Estimates for ideal, clean interfaces

film of SeO2(100) on RuGa2(010); estimated r2SCAN+rVV10; work of separation: 0.83 J/m²
film of Cu3Au(111) on Co2FeAl(111); estimated r2SCAN+rVV10; work of separation: 3.15 J/m²
film of CuPN2(101) on BP(100); estimated r2SCAN+rVV10; work of separation: 3.61 J/m²
film of Ti5Si4(001) on VB2(10-12); estimated r2SCAN+rVV10; work of separation: 4.11 J/m²
film of HoTl(110) on Ni3P(110); estimated r2SCAN+rVV10; work of separation: 2.7 J/m²
Pm-3m LaCd(100) on P-62m Pt2Ge(10-10); estimated r2SCAN+rVV10; work of separation: 3.94 J/m²
film of polar orthorhombic ZrO2(100) on Sr3BiN(110); estimated r2SCAN+rVV10; work of separation: 0.86 J/m²
film of NbGa3(112) on LiBr(100); estimated r2SCAN+rVV10 (remark: this method failed a lab check: work of separation); work of separation: 0.44 J/m²